crystal, symmetry, theory, result
InRhLaH2, #194, ML-r2SCAN meta-GGA, bulk modulus B 87 GPa
Sn4W3NiTi2, #5, ML-r2SCAN meta-GGA, estimated band gap 0.00 eV